- CsTbTe2 (R-3m): ML-r2SCAN and r2SCAN+rVV10 electronic permittivity 5.91